ML-r²SCAN gives a Ra10Te4Ru6O15(100) slab in C2/m (from the bulk band edges) an ionisation energy of 2.3 eV.
ML-r²SCAN+rVV10 predicts that a RbLiPaBr6(0001) slab in P-31c (from the bulk band edges) has an ionisation energy of 4.0 eV.
ML-r²SCAN predicts that the (111) surface of RbSm3F10 in Fm-3m (from the bulk band edges) (remark: 4f levels left out) has an ionisation energy of 8.7 eV.
ML-r²SCAN predicts that the (001) surface of CeOBr in P4/nmm (from the bulk band edges) has an ionisation energy of 5.0 eV.
ML-r²SCAN+rVV10 gives a BeIn4As4S(-211) slab in P-1 (from the bulk band edges) an ionisation energy of 5.1 eV.
ML-HSE06 gives the (10-1) surface of Fe4Te3Se in P2 (from the bulk band edges) an ionisation energy of 5.4 eV.
ML-r²SCAN+rVV10 gives the (311) surface of CoSc2S4 in Fd-3m (from the bulk band edges) an ionisation energy of 5.8 eV.
ML-r²SCAN gives a Nb2Co2InSb(101) slab in I-42d (from the bulk band edges) an ionisation energy of 4.5 eV.
ML-r²SCAN predicts that an Y3InN4(10-1) slab in P2/c (from the bulk band edges) has an ionisation energy of 3.8 eV.
ML-HSE06 gives a TiP2O6Br2(0001) slab in P-3 (from the bulk band edges) an ionisation energy of 7.9 eV.
ML-r²SCAN+rVV10 gives a Cd(H2PO3)2·H2O(010) slab in P-1 (from the bulk band edges) an ionisation energy of 7.9 eV.
ML-r²SCAN predicts that a zinc-blende Sn0.5Si0.5(331) slab (from the bulk band edges) has an ionisation energy of 4.7 eV.
ML-HSE06 predicts that a SrCuSeF(100) slab in P4/nmm (from the bulk band edges) has an ionisation energy of 4.1 eV.
ML-HSE06 predicts that the (100) surface of Rb3TaSe4 in Pnma (from the bulk band edges) has an ionisation energy of 5.0 eV.
ML-HSE06 predicts that an ordered BeTe0.5Se0.5(102) slab in P-4m2 (from the bulk band edges) has an ionisation energy of 5.9 eV.
ML-HSE06 predicts that the (001) surface of WMoS4 in Cmm2 (from the bulk band edges) has an ionisation energy of 5.6 eV.
ML-HSE06 gives a MgSi2(110) slab in Pna2_1 (from the bulk band edges) an ionisation energy of 4.7 eV.
ML-r²SCAN+rVV10 gives the (10-14) surface of Al4As2Se3 in R-3m (from the bulk band edges) an ionisation energy of 5.5 eV.
ML-r²SCAN+U predicts that a CaZn2Fe7PdO15(011) slab in C2 (from the bulk band edges) has an ionisation energy of 5.3 eV.
ML-r²SCAN+rVV10 gives a Sb2O3(001) slab in Pnma (from the bulk band edges) an ionisation energy of 5.5 eV.
ML-r²SCAN+U gives an Y2O3(010) slab in Pbca (from the bulk band edges) an ionisation energy of 4.9 eV.
ML-HSE06 gives a NaHg2IO6(011) slab in P2_1/c (from the bulk band edges) an ionisation energy of 7.3 eV.
ML-r²SCAN+U gives a MnVSbO6(001) slab in Pbcn (from the bulk band edges) an ionisation energy of 6.2 eV.
ML-r²SCAN gives the (001) surface of Li2YTi2BO8 in Pm (from the bulk band edges) an ionisation energy of 6.6 eV.
ML-HSE06 predicts that a ZnMoF5(100) slab in I-4 (from the bulk band edges) has an ionisation energy of 7.9 eV.
ML-HSE06 gives a Ca4Ru2O9(010) slab in P2_1/c (from the bulk band edges) an ionisation energy of 6.6 eV.
ML-r²SCAN+U predicts that a BiInO3(0001) slab in R32 (from the bulk band edges) has an ionisation energy of 5.1 eV.
ML-HSE06 predicts that the (0001) surface of Ba4CuAsS3 in P63/mmc (from the bulk band edges) has an ionisation energy of 3.2 eV.
ML-HSE06 gives an InTaO4·H2O(001) slab in P-1 (from the bulk band edges) an ionisation energy of 8.0 eV.
ML-r²SCAN predicts that a Ba2SrS3(103) slab in Immm (from the bulk band edges) has an ionisation energy of 4.6 eV.
ML-r²SCAN gives a SiTeO5(100) slab in C2 (from the bulk band edges) an ionisation energy of 9.3 eV.
ML-HSE06 gives a FeGeF7(211) slab in P4_2/mmc (from the bulk band edges) an ionisation energy of 12.0 eV.